Estimates for ideal, clean interfaces

Task: estimate the surrogate r2SCAN+rVV10 result for the CsCuO (100)/LaYO3 (001) interface.
Answer: work of separation 0.78 J/m²

Task: estimate the surrogate r2SCAN+rVV10 result for the LaRh2 (100)/ZrTe (11-20) interface.
Answer: work of separation 2.6 J/m²

Task: estimate the surrogate r2SCAN+rVV10 result for O-terminated delafossite-structured PtCoO2 (0001) covered by Ce (111) (remark: this method has passed no lab check, and failed one on pairs that react).
Answer: work of separation 5 J/m²

Q: What does surrogate r2SCAN+rVV10 give for the BaCu2Se2 (100)/Ge4As2Te7 (0001) interface?
A: The work of separation is 0.63 J/m².

Q: What does surrogate r2SCAN+rVV10 give for the tetragonal YSi2 (001)/CuInO2 (11-20) interface (remark: this method failed a lab check: work of separation)?
A: The work of separation is 1.73 J/m².

Q: What does surrogate r2SCAN+rVV10 give for the Cu (100)/Ca2AsI (0001) interface (remark: this method failed a lab check: work of separation)?
A: The work of separation is 0.4 J/m².

Q: What does surrogate r2SCAN+rVV10 give for the As2Te3 (100)/SrTiN2 (001) interface?
A: The work of separation is 0.37 J/m².

Task: estimate the surrogate r2SCAN+rVV10 result for γ-LiAlO2-structured LiAlO2 (100) covered by Au (001) (remark: this method failed a lab check: a work of adhesion's change between two substrates).
Answer: work of separation 0.56 J/m²